Machine-learned estimates follow: all values approximate what the named method would give, and none is a calculation or measurement. Some random noise has been added.

Next is the calcium(001)/gallium oxide (100) (β-gallia structure) interface after the addition of an amount of H equivalent to 1.50 ML (remark: not checked against measurements), where ML-predicted r2SCAN puts the separation energy per unit area (after relaxation, impurity kept on the side that minimizes the energy) at 1.0 J/m2.
The entry for tungsten(110) on zirconia(101) (tetragonal zirconia structure) with H impurities at 7.3e14 cm⁻² between them (remark: this method failed a lab check: a work of adhesion's change between two substrates) records the ML-predicted r2SCAN+rVV10 interfacial work of separation (both surfaces relaxed, impurity retained by the one that binds it more strongly) as 1.27 J/m2.
ML-predicted r2SCAN predicts the relaxed work of separation (impurity left on the energetically preferred surface) for the cobalt(0001)/tungsten trioxide (001) (monoclinic tungsten trioxide structure) interface with 5.5e14 atoms/cm² of C (remark: not checked against measurements) to be 0.4 J/m2.
The E_bind for neutral pair from neutral constituents (energy released on pairing) that ML-predicted HSE06 assigns to the F–H complex (F(Ge)–H(i)) in zinc blende Si0.5Ge0.5 (No. 216, an ordered alloy) is about 2.50 eV.
In ML-predicted r2SCAN, the relaxed work of separation (cost per unit area of detaching the film, with the impurity on the more favourable face) associated with the interface between silver(111) and lanthanum gallate (010) (orthorhombic perovskite structure) containing Cl at a dose of 1.1e15 cm^-2 (remark: not checked against measurements) is 0.89 J/m2.
As for the Br–Na complex (Br(Te)–Naᵢ) in cubic CdTe, the binding energy (positive if they attract) (between neutral defects) with ML-predicted HSE06 comes out at 0.3 eV.
[ML-predicted r2SCAN] The interfacial segregation energy for a substitutional In atom sitting between the Mo3Ge (A15) film and the germanium(111) surface (remark: an idealized interface) is -0.77 eV.
In this work, the segregation energy (negative when the best interface site is more stable than a site inside the semiconductor) for a single Zn atom replacing Si located at the SiGe(110)/gadolinium boundary (remark: an idealized interface) at the ML-predicted r2SCAN level is -1.21 eV.
For the molybdenum(110)/lanthanum oxyorthosilicate (-101) (X1 oxyorthosilicate structure) junction incorporating Ti impurities at 9.0e14 cm⁻² (remark: this method failed a lab check: a work of adhesion's change between two substrates), we find the ML-predicted r2SCAN+rVV10 interfacial work of separation to be about 1.9 J/m2.
Question: For a pair made of an Au substitutional on Ge and a Li substitutional on Si in zinc-blende Si0.5Ge0.5 (ordered alloy), what is the binding energy of the complex (> 0 is attractive) for neutral pair from neutral constituents in ML-predicted HSE06? Answer: 1.4 eV.
For a system consisting of tantalum(110) on palladium silicide (10-11) (Fe2P structure) with 10.6 atoms of H per square nanometre between them (remark: not checked against measurements), the ML-predicted r2SCAN film-substrate work of separation (including relaxation, with the impurity remaining on the surface where it is more stable) is about 2.07 J/m2.
With the ML-predicted HSE06 functional, the binding energy E_b for neutral defects (isolated defects minus complex) for a S_i-Ba_Zr pair in ZrSiO4 (I4_1/amd) works out to 3.18 eV.
For a system consisting of Se at a site normally held by Ge at the interface that germanium(100) forms with Er3Si5 (remark: an idealized interface), the ML-predicted r2SCAN interfacial segregation energy (energy at the preferred interface site, taking the semiconductor interior as zero) is -3.2 eV.
